Estimated by a model fitted to DFT

surrogate DFT-HSE06 predicts that a fluorine–phosphorus defect pair (FO–PHf) in monoclinic hafnium dioxide in P21/c, No. 14 has a binding energy (positive if they attract) (F_O(+1) + P_Hf(-1) → F_O–P_Hf(0)) of 0.56 eV. ML-estimated DFT-HSE06 gives a boron–rhenium defect pair (BMo–ReMo) in 2H-molybdenum(IV) sulfide a binding energy (positive if they attract) (Fermi level at mid-gap) of 0.88 eV. ML-estimated DFT-HSE06 gives a magnesium–magnesium defect pair (MgAl–MgAl) in theta-aluminium oxide a binding energy (positive if they attract) (between neutral defects) of 0.42 eV. surrogate DFT-HSE06 predicts that a lanthanum–sodium defect pair (LaB–NaB) in cubic boron nitride (BN) in F-43m, No. 216 has a binding energy (positive if they attract) (La_B(0) + Na_B(-1) → La_B–Na_B(-1)) of 1.41 eV. surrogate DFT-HSE06 predicts that a calcium–iodine defect pair (CaGa–IO) in monoclinic gallia has a binding energy (positive if they attract) (Fermi level at the host's own trapped hole's level) of 1.92 eV. surrogate DFT-HSE06 predicts that a sulfur–scandium defect pair (SO–ScHf) in monoclinic hafnium zirconate (HfZrO4) in Pc, No. 7 (an ordered alloy) has a binding energy (positive if they attract) (Fermi level at the host's own trapped hole's level) of 1.67 eV. ML-predicted DFT-HSE06 gives an indium–silicon defect pair (InZn–SiZn) in zinc-blende ZnS in F-43m, No. 216 a binding energy (positive if they attract) (between neutral defects) of 0.37 eV. estimated DFT-HSE06 gives an iron–sodium defect pair (Fe_{i}–Na_{i}) in rutile stannic oxide a binding energy (positive if they attract) (Fermi level at the conduction band's bottom) of 0.2 eV. surrogate DFT-HSE06 gives a vacancy–nickel defect pair (Va_{As}–Ni_{i}) in zinc-blende gallium(III) arsenide a binding energy (positive if they attract) (between neutral defects) of 1.24 eV. ML-DFT-HSE06 gives Hf on Zr's site next to interstitial Zr in monoclinic ZrO2 in P21/c a binding energy (positive if they attract) (Hf_Zr(0) + Zr_i(+1) → Hf_Zr–Zr_i(+1)) of 0.12 eV. surrogate DFT-HSE06 gives interstitial Li next to interstitial O in alpha-quartz SiO2 in P3221 a binding energy (positive if they attract) (between neutral defects) of 4.97 eV. estimated DFT-HSE06 gives a zinc–oxygen defect pair (Zn_{Ge}–O_{i}) in alpha-germanium a binding energy (positive if they attract) (Zn_Ge(-2) + O_i(0) + h⁺ → Zn_Ge–O_i(-1)) of 0.13 eV. surrogate DFT-HSE06 predicts that an arsenic–zinc defect pair (AsO–ZnTi) in rutile titania has a binding energy (positive if they attract) (Fermi level at mid-gap) of 1.54 eV. ML-estimated DFT-HSE06 predicts that La on Ge's site next to a vacancy of O in rutile GeO2 in P42/mnm has a binding energy (positive if they attract) (Fermi level at the conduction band's bottom) of 1.08 eV. ML-predicted DFT-HSE06 gives C on Zn's site next to Li on Zn's site in ZnTe in F-43m a binding energy (positive if they attract) (between neutral defects) of 1.14 eV. ML-DFT-HSE06 predicts that interstitial Co next to interstitial Co in diamond cubic Si in Fd-3m has a binding energy (positive if they attract) (between neutral defects) of 0.52 eV. estimated DFT-HSE06 gives a phosphorus–vacancy defect pair (PB–VAs) in cubic boron monoarsenide in F-43m, No. 216 a binding energy (positive if they attract) (P_B(+1) + v_As(-1) → P_B–v_As(0)) of 2.83 eV. ML-estimated DFT-HSE06 predicts that F on O's site next to Mn on Hf's site in HfSiO4 in I41/amd has a binding energy (positive if they attract) (Fermi level at the conduction band's bottom) of -0.36 eV. surrogate DFT-HSE06 predicts that a carbon–silicon defect pair (CO–SiLa) in rhombohedral perovskite lanthanum aluminum oxide has a binding energy (positive if they attract) (C_O(+2) + Si_La(+1) → C_O–Si_La(+3)) of 2.2 eV. ML-predicted DFT-HSE06 predicts that a barium–yttrium defect pair (BaIn–YIn) in bixbyite indium sesquioxide in Ia-3, No. 206 has a binding energy (positive if they attract) (Fermi level at mid-gap) of 0.02 eV. ML-estimated DFT-HSE06 gives a potassium–lanthanum defect pair (KGa–LaGa) in CuAu-I ordered InGaAs2 in P-4m2, No. 115 (an ordered alloy) a binding energy (positive if they attract) (Fermi level at the valence band's top) of 0.17 eV. estimated DFT-HSE06 predicts that a cobalt–nitrogen defect pair (Co_{Si}–N_{i}) in zinc-blende SiGe (an ordered alloy) has a binding energy (positive if they attract) (Fermi level at the conduction band's bottom) of 0.1 eV. estimated DFT-HSE06 gives a gallium–tin defect pair (GaW–SnW) in 2H-tungsten disulphide a binding energy (positive if they attract) (Ga_W(-1) + Sn_W(-2) → Ga_W–Sn_W(-3)) of -0.66 eV. ML-DFT-HSE06 gives Ru on C's site next to interstitial Cr in C in Fd-3m a binding energy (positive if they attract) (Fermi level at the conduction band's bottom) of 3.2 eV. estimated DFT-HSE06 predicts that an arsenic–copper defect pair (As_{Mg}–Cu_{i}) in B1 magnesia has a binding energy (positive if they attract) (As_Mg(+2) + Cu_i(+1) → As_Mg–Cu_i(+3)) of -0.22 eV. estimated DFT-HSE06 predicts that a calcium–lithium defect pair (Ca_{Al}–Li_{i}) in zinc-blende aluminium arsenide in F-43m, No. 216 has a binding energy (positive if they attract) (Fermi level at the conduction band's bottom) of 0.61 eV. ML-estimated DFT-HSE06 predicts that a tin–hydrogen defect pair (Sn_{W}–H_{i}) in 2H-tungsten(IV) selenide in P63/mmc, No. 194 has a binding energy (positive if they attract) (between neutral defects) of 1.44 eV. surrogate DFT-HSE06 gives a bromine–fluorine defect pair (BrSi–FC) in 4H-carborundum a binding energy (positive if they attract) (Br_Si(+1) + F_C(+1) → Br_Si–F_C(+2)) of 2 eV. surrogate DFT-HSE06 gives a chlorine–fluorine defect pair (Cl_{Sb}–F_{i}) in zinc-blende gallium(III) antimonide a binding energy (positive if they attract) (Cl_Sb(+2) + F_i(-1) → Cl_Sb–F_i(+1)) of 1.03 eV. ML-predicted DFT-HSE06 gives C on La's site next to Si on La's site in hexagonal La2O3 in P-3m1 a binding energy (positive if they attract) (Fermi level at the conduction band's bottom) of 0.88 eV. ML-DFT-HSE06 gives a germanium–manganese defect pair (GeGa–MnGa) in hexagonal gallium(III) nitride a binding energy (positive if they attract) (between neutral defects) of 2.12 eV. ML-estimated DFT-HSE06 predicts that a carbon–niobium defect pair (CAl–NbAl) in w-aluminium nitride has a binding energy (positive if they attract) (C_Al(+1) + Nb_Al(0) → C_Al–Nb_Al(+1)) of 1.26 eV.